Estimated by a model fitted to DFT

tetragonal ZrS(001)/tetragonal Sr2TiO4(001) by surrogate r2SCAN+rVV10 (remark: this method failed a lab check: work of separation) → ideal work of separation 0.49 J/m2
film of Hf(0001) on SrMoO4(001) by surrogate r2SCAN+rVV10 (remark: this method failed a lab check: a work of adhesion's change between two substrates) → ideal work of separation 2.26 J/m2
tetragonal Ni3P(110)/B2 ThTe(110) by surrogate r2SCAN+rVV10 → ideal work of separation 2.42 J/m2
Fm-3m ThP(100) on F-43m VFeSb(100) by surrogate r2SCAN+rVV10 (remark: this method failed a lab check: work of separation) → ideal work of separation 2.67 J/m2
tetragonal Hf3Ge2(100)/hexagonal Ru(0001) by surrogate r2SCAN+rVV10 → ideal work of separation 4.15 J/m2
body-centered cubic Mo(110)/zinc-blende AgI(110) by surrogate r2SCAN+rVV10 (remark: this method failed a lab check: work of separation) → ideal work of separation 1.53 J/m2
film of Pd(111) on Ti2N(111) by surrogate r2SCAN+rVV10 (remark: this method has passed no lab check, and failed one on pairs that react) → ideal work of separation 4 J/m2
cubic LaN(100)/rhombohedral Bi2Te2Se(0001) by surrogate r2SCAN+rVV10 → ideal work of separation 0.61 J/m2